# Learned estimates of DFT results for materials that may not exist (not simulated directly)

With ML-r²SCAN, we obtain for YRhGeB2 (P1) an energy of formation of -0.65 eV/atom.
Calculations on CsNa₂Sr₂Cl₇ (cesium sodium strontium chloride) (#44) with ML-r²SCAN+rVV10 yield an estimated band gap of 5.53 eV.
With ML-r²SCAN, we obtain for LiHfTiCoO6 (Pm) an energy of formation of -2.76 eV/atom.
With ML-r²SCAN+rVV10 with HSE06 band edges, we obtain for P-3m1 SiTe2(0001) on R-3c LaAlO3(0001) (remark: this method failed a lab check) an electron barrier of 2.92 eV.
With ML-HSE06, we obtain for Li in an interstitial position (Liᵢ) in KH (potassium hydride) (#225) (remark: further charges may be stable) a transition level above valence band (+1/0) of 4.39 eV.
With ML-r²SCAN, we obtain for GePN3 (P21) (at 300 K) an isotopically pure lattice thermal conductivity of 61 W/(m K).
Calculations on Mn3Cr4(VO4)6 (P-1) with ML-r²SCAN+U and HSE06 yield a static permittivity of 13.5.
With ML-HSE06, we obtain for CrNdAs (P4/nmm) (remark: 4f levels left out) an estimated band gap of 0.00 eV.